- Y9Mo2WN15 (Pban): ML-r2SCAN meta-GGA enthalpy of formation -1.51 eV/atom
- InGaTe (R-3m, rhombohedral): ML-BEEF-vdW enthalpy of formation -0.16 eV/atom
- HfMoCo₂Si₂ (Pmc2₁, orthorhombic): ML-r2SCAN+rVV10 enthalpy of formation -0.65 eV/atom
- ZnRh₅Cu₆ (Immm, orthorhombic): ML-r2SCAN meta-GGA enthalpy of formation -0.01 eV/atom
- CaHfRu₄Ge₄ (P4/mmm, tetragonal): ML-r2SCAN meta-GGA enthalpy of formation -0.55 eV/atom
- MgGeSi (Pmmm): ML-r2SCAN meta-GGA enthalpy of formation 0.11 eV/atom
- CsLaMnSe₃ (Cmcm, orthorhombic): ML-r2SCAN meta-GGA enthalpy of formation -1.72 eV/atom
- SnAs₂Se₅ (C2/m, monoclinic): ML-r2SCAN+rVV10 enthalpy of formation -0.19 eV/atom
- BaMgTe₂ (I-42d, tetragonal): ML-HSE06 hybrid DFT enthalpy of formation -1.45 eV/atom
- Ca₂TlPb₅ (Pbam, orthorhombic): ML-r2SCAN+rVV10 enthalpy of formation -0.37 eV/atom
- Zr₂F₄Se (R-3m, rhombohedral): ML-r2SCAN meta-GGA enthalpy of formation -3.26 eV/atom
- Cu7SiSbPd5Pt (P-4m2): ML-r2SCAN meta-GGA enthalpy of formation -0.23 eV/atom